Output of a DFT surrogate for real and hypothetical materials (not simulated directly)

[ML-r2SCAN+rVV10] ML BiOCl supported on 1T-TaS₂: rigid work of separation = 0.2 J m⁻²
[ML-DD-RSH-CAM] MgSiN₂ (Pna2₁), Si_N center (remark: further charges may be stable): acceptor ionization energy (0/−1) = 3.5 eV
[ML-r²SCAN] (321)-oriented ReSi₂ surface (Im3̄m): vacuum work function = 4.7 eV
[ML-r²SCAN] amorphous Y54Al46 (remark: a learned potential made the glass): mass density (ρ) = 4.0 g/cm^3
[ML-HSE] C4N4S3 (Pbcn): estimated energy band gap = 3.3 eV
[ML-HSE06+SOC] In₀.₅Ga₀.₅As/Al₀.₈₁₂₅Ga₀.₁₈₇₅Sb heterojunction, coherently strained to (110)-oriented InP (remark: this method failed a lab check): valence-band edge of In₀.₅Ga₀.₅As above that of Al₀.₈₁₂₅Ga₀.₁₈₇₅Sb = -0.6 eV
[ML-r²SCAN] Mg₅CdS₆ (C2/m): estimated energy band gap = 2.7 eV
[ML-r²SCAN] Al (P6₃/mmc), dilute Fe solute: solution energy referenced to the solute's elemental chemical potential = -0.3 eV
[ML-r2SCAN+rVV10 with HSE06 band edges] film of Ru(0001) on BaF₂(111): n-type barrier height = 3.4 eV
[ML-r2SCAN and r2SCAN+rVV10] ZnMn₂GeSe₃S (P1): ε_inf = 7.8
[an ML model of the study of adsorption in HSE06+D4 (starting from r2SCAN+rVV10's structures)] (201̄)-oriented TiNbMo surface (C2/m): ΔE_ads of O (HSE06-D4) = -2.8 eV
[ML-GGA-PBEsol] Ga₃Ge₂ (I4/mmm): bulk elastic modulus = 66 GPa